Values estimated by a neural network for known or invented materials (not first-principles results).

NaAg4F7 [Cm] was studied in ML-r²SCAN, where its mean electron effective mass equals 10.5 electron masses. K$_{3}$Ag$_{3}$P$_{2}$ [R$\bar{3}$m] was studied in ML-r²SCAN, where its mean electron effective mass equals 0.34 electron masses.